Machine-learning estimates for known or invented materials (not simulated directly).

At the ML-HSE06 level, Li replacing Sr in monoclinic Sr2AlGeP (P2_1/m) (remark: further charges may be stable) shows an acceptor level (0/1-) above E_v of 0.00 eV. At the ML-r2SCAN with HSE06 band edges level, N on Se's site in PdMo2Se4 (P-1) (remark: further charges may be stable) shows an acceptor level (0/1-) above E_v of 0.28 eV. At the ML-r2SCAN with HSE06 band edges level, N on O's site in In(SeO3)(OH) (P-1) (remark: further charges may be stable) shows an acceptor level (0/1-) above E_v of 2.28 eV. At the ML-HSE06 level, Rb on S's site in Rb3LaBi2S6 (C2/m) (remark: further charges may be stable) shows an acceptor level (0/1-) above E_v of 2.09 eV. According to ML-r2SCAN with HSE06 band edges, V on Y's site in YOF (P4/nmm) (remark: further charges may be stable) has an acceptor level (0/1-) above E_v of 4.18 eV. At the ML-HSE06 level, a F-on-O antisite defect in triclinic La3W4O16F (P-1) (remark: further charges may be stable) shows an acceptor level (0/1-) above E_v of 5.11 eV. At the ML-r2SCAN+rVV10 with HSE06 band edges level, a Te vacancy in trigonal TeS (P3_221) (remark: further charges may be stable) shows an acceptor level (0/1-) above E_v of 0.50 eV. According to ML-r2SCAN with HSE06 band edges, As replacing Ge in chalcopyrite BeGeP2 (remark: further charges may be stable) has an acceptor level (0/1-) above E_v of 1.69 eV. According to ML-r2SCAN with HSE06 band edges, Si replacing As in orthorhombic ZnSnAsP (I2_12_12_1) (remark: further charges may be stable) has an acceptor level (0/1-) above E_v of 0.10 eV. According to ML-DD-RSH-CAM, a N vacancy in cyclotriborazane (B3N3H12) (remark: further charges may be stable) has an acceptor level (0/1-) above E_v of 6.85 eV. According to ML-HSE06, Os replacing S in trigonal ZnS (P3m1) (remark: further charges may be stable) has an acceptor level (0/1-) above E_v of 1.92 eV. According to ML-r2SCAN+rVV10 with HSE06 band edges, a F vacancy in triclinic CaSn2F6 (P-1) (remark: further charges may be stable) has an acceptor level (0/1-) above E_v of 3.36 eV. At the ML-r2SCAN with HSE06 band edges level, Mg replacing In in calcium ferrite-type SrIn2O4 (remark: further charges may be stable) shows an acceptor level (0/1-) above E_v of 1.08 eV. According to ML-HSE06, an Ag vacancy in tetragonal Ag2BeSiS4 (I-4) (remark: further charges may be stable) has an acceptor level (0/1-) above E_v of 0.18 eV. According to ML-r2SCAN with HSE06 band edges, Al on Si's site in Ca2Si (Pnma) (remark: further charges may be stable) has an acceptor level (0/1-) above E_v of 0.36 eV. According to ML-DD-RSH-CAM, Ba replacing Cd in orthorhombic CdSiO3 (Pbca) (remark: further charges may be stable) has an acceptor level (0/1-) above E_v of 6.17 eV. At the ML-r2SCAN+rVV10 with HSE06 band edges level, an In vacancy in hexagonal KInS2 (P6_3/mmc) (remark: further charges may be stable) shows an acceptor level (0/1-) above E_v of 1.27 eV. At the ML-HSE06 level, Li on Hg's site in Cu2HgGeS4 (Pmn21) (remark: further charges may be stable) shows an acceptor level (0/1-) above E_v of 0.05 eV. According to ML-r2SCAN with HSE06 band edges, Li replacing Mg in trigonal ordered Mg0.125Cd0.875O (P3m1) (remark: further charges may be stable) has an acceptor level (0/1-) above E_v of 0.34 eV. According to ML-r2SCAN+rVV10 with HSE06 band edges, N on S's site in NbS3 (P21/c) (remark: further charges may be stable) has an acceptor level (0/1-) above E_v of 0.92 eV. At the ML-HSE06 level, Sn replacing Ge in triclinic MgGe2O5 (P-1) (remark: further charges may be stable) shows an acceptor level (0/1-) above E_v of 4.75 eV. According to ML-HSE06, Be replacing Al in monoclinic GaAl2P3 (Cc) (remark: further charges may be stable) has an acceptor level (0/1-) above E_v of 0.03 eV. At the ML-DD-RSH-CAM level, F replacing S in rhombohedral MgS (R3m) (remark: further charges may be stable) shows an acceptor level (0/1-) above E_v of 4.71 eV. At the ML-r2SCAN with HSE06 band edges level, N replacing Se in orthorhombic CuAlSeS (I2_12_12_1) (remark: further charges may be stable) shows an acceptor level (0/1-) above E_v of 0.59 eV.